Machine-learning estimates, not calculations

| Formula | Space group | Case | Functional | Remark | Result |
|---|---|---|---|---|---|
| wurtzite AlN | P63mc | Re on the Al sublattice as a nearest neighbour of Mo on the Al sublattice | estimated HSE06 | shallow levels aren't counted | +3/+2 level relative to the VBM 1.45 eV |
| tetragonal ZrSiO4 | I4_1/amd | Si-site Al complexed with an interstitial vanadium atom | ML-predicted HSE06 | - | binding energy (positive if they attract) (Fermi level at the valence band's top) 0.89 eV |
| β-Ga2O3 | - | first-neighbour pair formed by the P-on-Ga substitution and an extra Mn atom between lattice sites | ML-HSE06 | - | binding energy (positive if they attract) (between neutral defects) 0.84 eV |
| diamond cubic Si | - | Au on Si's site next to Pt on Si's site | ML-HSE06 | - | Fermi-level-dependent binding energy at the conduction band's bottom 1.39 eV |
| GeO2 | P3121 | As_i [+1], α-quartz | ML-r2SCAN | - | migration barrier 0.82 eV |
| crystalline InGaZnO4, with Ga and Zn ordered in rows | - | first-neighbour pair formed by the O_i defect and P at a site normally held by Zn | ML-predicted HSE06 | shallow levels aren't counted | location of ε(+3/+1) above the valence band edge 1.3 eV |
| wurtzite ZnO | - | complex of an I atom occupying an O site and In at a Zn site | estimated HSE06 | - | binding energy with pair and constituents neutral -0.66 eV |
| 4H-SiC | - | substitutional boron on the carbon sublattice paired with a nitrogen atom at an interstitial site | estimated HSE06 | shallow levels aren't counted | location of ε(0/-1) above the valence band edge 2.34 eV |
| Hf0.5Zr0.5O2 in hafnia's polar orthorhombic form, with Hf and Zr in alternate (001) planes | - | N on O's site next to Ti on Zr's site | surrogate HSE06 | - | binding energy (positive if they attract) (between neutral defects) 0.3 eV |
| C | Fd-3m | Mn_C-C_i pair | estimated HSE06 | shallow levels aren't counted | +1/0 thermodynamic level (from VBM) 2.26 eV |
| hexagonal La2O3 | P-3m1 | nearest-neighbor pair of a Co_i interstitial and substitutional N on the O sublattice | ML-estimated HSE06 | - | binding energy of the complex formed via N_O(+5) + Co_i(+3) → N_O–Co_i(+8) -1.56 eV |
| Al2O3 | C2/m | Sn migration by the interstitial mechanism, θ-phase, charge +2 | ML-estimated r2SCAN | - | migration enthalpy 1.18 eV |